Machine-learning estimates for known or invented materials.

crystal & symmetry & case & theory & remark & result \\
\hline
amorphous W–Sr–Y–Al–O (16.4 at.% W, 10.3 at.% Sr, 2.9 at.% Y, 2.6 at.% Al and 67.8 at.% O) & - & - & ML-r²SCAN+rVV10 & a learned potential made the glass & Young's modulus 45 GPa \\
Zn2Ga2O5 & Pbca & interstitial Ga, in the growth that favours it most & ML-r²SCAN with HSE06 band edges & further charges may be stable & formation energy with Fermi level in mid gap 0.2 eV \\
Mg$_2$Ta$_2$O$_7$/1L-WSe$_2$ & - & - & ML-r²SCAN with hybrid band edges & a learned potential made the glass; this method failed a lab check & electron barrier 1.4 eV \\
CrMn2AlB4 & Pmmm & (120) surface & ML-r2SCAN & - & work function 4.7 eV \\
In$_{0.6875}$Ga$_{0.3125}$As$_{0.5625}$P$_{0.4375}$/GaSb$_{0.625}$As$_{0.375}$ heterojunction on a (110) InP substrate & - & - & ML-HSE06+SOC & this method failed a lab check & electron barrier from the first layer into the second 0.5 eV \\
W (110) on top of GeO$_2$ (100) (rutile type) & - & - & ML-r²SCAN+rVV10 with HSE06 band edges & - & electron barrier 0.3 eV \\
Bi2 Ca1 O5 & P2$_1$/c & - & ML-r2SCAN & - & electron effective mass 1.5 m_e \\
Zn2NiO3 & Pmmn & - & ML-HSE06 & - & electronic permittivity 4.5 \\
Al4 Cu10 Hg3 Rh2 Th2 & Pbam & - & ML-r2SCAN & - & estimated band gap 0.0 eV \\
TiMoSi glass (atomic ratio Ti:Mo:Si = 50:22:28) & - & - & ML-r2SCAN & a learned potential made the glass & density 5.6 g/cm³ \\
amorphous SiO$_2$/HfO$_2$ with a mixed-oxide dipole layer (75% Sm, 25% C) & - & - & ML-r2SCAN & a learned potential made the glass; this method failed a lab check; the HfO2 is largely crystalline & threshold shift -0.47 V \\
Sc1 Ta7 & P-6m2 & - & ML-r2SCAN & - & shear modulus 56 GPa \\